crystalline W3TaC4 on top of ZrO2
functional: ML-r2SCAN meta-GGA
remark: a learned potential made the glass; this method failed a lab check
eWF: 4.0 eV

K4B6Sb11 (space group F23, #196), temperature: 300
functional: ML-r2SCAN meta-GGA
directionally averaged lattice thermal conductivity κl at 300 K for a monoisotopic composition (Peierls–Boltzmann equation, r2SCAN): 0.28 W m-1 K-1

Pd(001) coating on rock salt-structured LiF(001)
functional: ML-r2SCAN+rVV10
remark: this method failed a lab check
separation work: 0.5 J/m2

BaZr4(PO4)6 (space group R-3), at 300 K
functional: ML-r2SCAN meta-GGA
κL (isotopically pure): 1.1 W m-1 K-1

Rh(001) coating on monoclinic tungsten trioxide-structured WO3(001)
functional: ML-r2SCAN+rVV10
remark: this method failed a lab check
separation work: 1.0 J/m2

RbZnBe3F9 (space group P-6c2)
functional: ML-r2SCAN meta-GGA
predicted energy band gap: 7.0 eV

RbCaP3O9 (space group P-6c2, #188)
functional: ML-PBE0
high-frequency relative permittivity: 2.2

a-Se0.56As0.21Si0.19Ga0.04
functional: ML-r2SCAN+rVV10
remark: a learned potential made the glass
formation energy per atom: -0.3 eV/atom

YBiZnS4 (space group C2/m), interstitial H, in the growth that favours it most
functional: ML-r2SCAN with HSE06 band edges
remark: further charges may be stable
formation energy (EF = Eg/2): 0.9 eV

BL InS
functional: ML-r2SCAN+rVV10
remark: this method failed a lab check
work of adhesion (Wad): 0.24 J/m2

amorphous Si61Mg13Se26
functional: ML-r2SCAN+rVV10
remark: a learned potential made the glass
volumetric mass density: 3.2 g/cm^3

a-B0.44Si0.39K0.17Ox
functional: ML-r2SCAN+rVV10
remark: a learned potential made the glass
Young's modulus of elasticity: 33 GPa